Approximate values: calculated results with some random noise added.

This section concerns the Si0.75Ge0.25/Si(110) interface (remark: the alloy is an ordered stand-in), whose Ev(Si0.75Ge0.25) - Ev(Si) in approximate r²SCAN is 0.35 eV.
For the In0.5Al0.5P/In0.5Ga0.5P(001) interface, the approximate HSE06 Ev(In0.5Al0.5P) - Ev(In0.5Ga0.5P) is about -0.03 eV.
Note on the InAs/GaSb(001) interface: Ev(InAs) - Ev(GaSb) with approximate r²SCAN is -0.50 eV.
Approximate r²SCAN predicts the Ev(Si0.5Ge0.5) - Ev(Si) for the interface of Si0.5Ge0.5 on Si(111) (remark: the alloy is an ordered stand-in) to be about 0.4 eV.
This section concerns the Ge-on-Si(001) heterointerface, whose Ev(Ge) - Ev(Si) in approximate r²SCAN is 1.0 eV.
At the approximate r²SCAN level, the Ev(GaAs) - Ev(Ge) for the interface of GaAs on Ge(110) is -0.47 eV.
Entry for the Si0.5Ge0.5/Si(110) interface (remark: the alloy is an ordered stand-in): approximate HSE06 Ev(Si0.5Ge0.5) - Ev(Si) = 0.40 eV.
For the interface of In0.25Ga0.75As on GaAs(001), the Ev(In0.25Ga0.75As) - Ev(GaAs) at the approximate HSE06 level of theory is about 0.08 eV.
The Ev(AlAs) - Ev(GaAs) that approximate HSE06 assigns to the AlAs/GaAs(001) interface is -0.45 eV.
The predicted Ev(In0.5Al0.5As) - Ev(In0.5Ga0.5As) for the In0.5Al0.5As/In0.5Ga0.5As(001) interface, using approximate HSE06, is -0.23 eV.
